The following values are all machine-learning estimates of the named functional's results, rather than calculations or measurements. Some random noise has been added.

Note that the ML-predicted r2SCAN work of separation after relaxation for Pb(001) bonded to C40-type TaSi2(10-11) with 0.89 ML of Cl in between (remark: not checked against measurements) is 0.2 J/m2.
Next is In(101) on rock salt-type SrO(001) with N at a coverage of 1/4 ML where the two meet (remark: this method failed a lab check: a work of adhesion's change between two substrates), where ML-predicted r2SCAN+rVV10 puts the relaxed separation energy per unit area at about 0.6 J/m2.
According to ML-predicted r2SCAN, the work of separation (relaxed, with the impurity staying on whichever surface gives the lower energy) for the interface between Mg(0001) and LaB6(111) (calcium hexaboride structure) containing 7.6e14 S atoms per square centimetre (remark: not checked against measurements) equals 0.1 J/m².
The ML-predicted r2SCAN relaxed adhesion energy (work per area to split the interface, minimized over which surface keeps the impurity) for the Cu(111)/In2O3(01-12) (corundum structure) interface after the addition of 8.7 Cr atoms per square nanometre (remark: not checked against measurements) is 2.02 J/m2.
ML-predicted r2SCAN predicts the relaxed separation energy per unit area for the interface between Ru(0001) and C-ended WC(0001) (tungsten carbide structure) containing Mg at an areal density of 2.7 nm^-2 (remark: not checked against measurements) to be 3.2 J/m2.
The ML-predicted r2SCAN relaxed work of adhesion for Bi(0001) in contact with TaN(10-10) (tungsten carbide structure) across an interface containing H at 1.67 monolayer coverage (remark: not checked against measurements) is 0.1 J/m2.
We report the ML-predicted r2SCAN relaxed film-substrate work of separation for Au(001) in contact with spinel-type MgGa2O4(001) across an interface containing 4.3 O atoms per square nanometre (remark: not checked against measurements) as 0.44 J/m².
For reference, the ML-predicted r2SCAN relaxed separation work (lower of the values for leaving the impurity on the film or on the substrate) for Ag(111) on Nb2O5(111) (B-type pentoxide structure) with 1/4 ML of P where the two meet (remark: not checked against measurements) is 0.1 J/m2.
Note that the ML-predicted r2SCAN relaxed interfacial work of separation for the Pt(001)/Si3N4(0001) (β-silicon nitride structure) junction incorporating F impurities at 6.7e14 cm⁻² (remark: not checked against measurements) is 0.77 J/m².
Using ML-predicted r2SCAN+rVV10, we find that the work of separation (relaxed, with the impurity staying on whichever surface gives the lower energy) for Cd(0001) deposited over an amount of H equivalent to 2/3 ML on B-ended ZrB2(0001) (aluminium diboride structure) (remark: this method has passed no lab check, and failed one on pairs that react) is 0.76 J/m2.
ML-predicted r2SCAN+rVV10 puts the separation energy per unit area (after relaxation, impurity kept on the side that minimizes the energy) for an overlayer of Al(111) on MoSi2(101) (molybdenum disilicide structure) with an amount of F equivalent to 0.83 ML at the buried interface (remark: this method has passed no lab check, and failed one on pairs that react) at about 1.2 J/m2.
ML-predicted r2SCAN | Ta(110) on TiAl-ended antiperovskite-type Ti3AlN(001) with 8.9e14 O atoms per square centimetre between them (remark: not checked against measurements) | work of separation | 1.8 J/m²
Method: ML-predicted r2SCAN+rVV10; property: relaxed separation work (lower of the values for leaving the impurity on the film or on the substrate); structure: the Au(001)/TaC(001) (rock salt structure) stack with 3.8 S atoms per square nanometre between the layers (remark: this method has passed no lab check, and failed one on pairs that react); value: 1.15 J/m².
In the case of Nb(110) bonded to TiAl-ended Ti3AlN(111) (antiperovskite structure) with an amount of Cl equivalent to 0.96 ML in between (remark: not checked against measurements), the impurity-modified work of separation from ML-predicted r2SCAN is 1.9 J/m2.
The ML-predicted r2SCAN+rVV10 data give the film-substrate work of separation (including relaxation, with the impurity remaining on the surface where it is more stable) for the Ag(111)/TaN-ended ε-Fe2N-type Ta2N(-12-11) junction incorporating a sheet density of 2.9e14 S atoms per cm² (remark: this method has passed no lab check, and failed one on pairs that react) as 1.35 J/m².
With ML-predicted r2SCAN+rVV10, the relaxed separation energy per unit area for the Ba(110)/rock salt-type MgO(001) interface with 4.7e14 N atoms per square centimetre (remark: this method failed a lab check: a work of adhesion's change between two substrates) is about 0.2 J/m².
For the work of separation (relaxed, with the impurity staying on whichever surface gives the lower energy) for W(110) on TaN-ended Ta2N(10-11) (ε-Fe2N structure) with Cl at 0.20 monolayer coverage between them (remark: not checked against measurements), the ML-predicted r2SCAN value is about 1.6 J/m².
This section concerns In(101) deposited over 1.2e15 H atoms per square centimetre on ZrO2(210) (polar orthorhombic hafnia structure) (remark: not checked against measurements), whose relaxed separation work in ML-predicted r2SCAN is 0.1 J/m².
